| compound | space group | theory | sunlight absorbed by an opaque piece [%] |
|---|---|---|---|
| CoZn3 | Pnma | ML-r²SCAN | 42.1 |
| Nb2Ta | I4/mmm | ML-r²SCAN | 30.8 |
| Nb-Ni-Pt compound NbNiPt6 | Fmmm | ML-r²SCAN | 31.9 |
| SrIrGa2 | Pmmn | ML-r²SCAN | 45.7 |
| yttrium iridium boride (YIr6B5) | Pm | ML-r²SCAN | 48.7 |
| NiMgV2Te4 | I-42m | ML-r2SCAN+rVV10 | 69.2 |
| BiPtZn | R3m | ML-r²SCAN | 35.2 |
| lanthanum palladium dysprosium selenide (LaPdDySe3) | P2_1/m | ML-r²SCAN | 69.6 |
| Pb-Ir-Pd-Al compound PbIrPdAl | I-4m2 | ML-r²SCAN | 40.4 |
| Y3ScGeSb2 | Imm2 | ML-r²SCAN | 58.9 |
| magnesium rhodium antimonide (MgRhSb2) | P4/nmm | ML-r2SCAN+rVV10 | 35.5 |
| HfMn2Al10 | Cmcm | ML-r²SCAN | 37.8 |
| scandium cobalt silicide (ScCo4Si) | P6_3/m | ML-r²SCAN | 38.0 |
| CaMg4TaZn3Ir2 | Pmmm | ML-r²SCAN | 38.5 |
| NiSiNP2 | Cm | ML-r²SCAN | 60.1 |
| La7ZrAlIr22Pt14 | C2/m | ML-r²SCAN | 35.9 |
| BaCaAl4Zn4Ga | P4/mmm | ML-r²SCAN | 35.8 |
| InSrMg | Imm2 | ML-r²SCAN | 40.2 |
| Eu3Zn6Pd4Au2 | R3m | ML-r²SCAN | 32.7 |
| Sc2Mn4Cu4Bi6S4O9 | Amm2 | ML-r2SCAN+rVV10 | 62.3 |
| Ba-Zn-Cu-Ag compound Ba5Zn9CuAg3 | P2_1/m | ML-r²SCAN | 36.0 |
| Ti-Rh-Sn-Bi compound TiRh4SnBi2 | I4/mmm | ML-r²SCAN | 40.7 |
| Y4Sc2Zn3Ga4Ni6 | P6_3/mmc | ML-r²SCAN | 40.7 |
| Hf-Cu-Al compound HfCu6Al5 | Cmmm | ML-r²SCAN | 33.7 |